# ML estimates (not simulated directly)

We ran ML-r2SCAN meta-GGA on Cu₂La₂Ni (space group Cmcm) and found that its intrinsic resistivity at 300 K is 58 μΩ-cm.
When Ga₂LiNb (space group P4/mmm) is calculated with ML-r2SCAN meta-GGA, the intrinsic resistivity at 300 K is 9.8 μΩ-cm.
We ran ML-r2SCAN meta-GGA on Al₄MgY₅ (space group P4/mmm) and found that its intrinsic resistivity at 300 K is 38.2 μΩ-cm.
We ran ML-r2SCAN meta-GGA on Rh₃Ru₂Tb (space group Fmm2) and found that its intrinsic resistivity at 300 K is 49 μΩ-cm.
When Y2HfInN (space group P4/mmm) is calculated with ML-PBEsol with spin–orbit coupling, the intrinsic resistivity at 300 K is 32.3 μΩ-cm.
We ran ML-r2SCAN meta-GGA on Sc6ZnGaRh5 (space group Immm) and found that its intrinsic resistivity at 300 K is 17.2 μΩ-cm.
We ran ML-r2SCAN meta-GGA on Ge₂InNi₃ (space group P4bm) and found that its intrinsic resistivity at 300 K is 13.9 μΩ-cm.
We ran ML-r2SCAN meta-GGA on In₄LiNi₃ (space group R3̄m) and found that its intrinsic resistivity at 300 K is 9.1 μΩ-cm.